compound & symmetry & case & theory & defect formation energy [eV] \\
\hline
TlTbZnTe3 & Cmcm & neutral Zn vacancy, Zn-rich & ML-DFT (r2SCAN) & 1.80 \\
Ca2Y2O5 & Pnma & neutral Y vacancy, Y-rich & ML-r²SCAN+U & 12.72 \\
AgSrF$_{6}$ & P$\bar{1}$ & neutral Vac$_{Sr}$ defect, strontium chemical potential at its upper limit & ML-DFT (r2SCAN) & 13.31 \\
Al$_{2}$NiS$_{4}$ & P$\bar{3}$m1 & neutral Vac$_{S}$ defect, sulfur chemical potential at its upper limit & ML-r²SCAN+rVV10 & 2.97 \\
Sc$_{2}$SbP & R3m & neutral Vac$_{Sc}$ defect, scandium chemical potential at its upper limit & ML-DFT (r2SCAN) & 3.90 \\
TiAl$_{2}$BaO$_{6}$ & C2/c & neutral Vac$_{O}$ defect, oxygen chemical potential at its upper limit & ML-r²SCAN+U & 6.15 \\
AgGdSrSe$_{2}$S & Cmcm & neutral Vac$_{S}$ defect, sulfur chemical potential at its upper limit & ML-r²SCAN+rVV10 & 3.38 \\
FC & Fm$\bar{3}$m & neutral Vac$_{F}$ defect, fluorine chemical potential at its upper limit & ML-DFT (r2SCAN) & 4.45 \\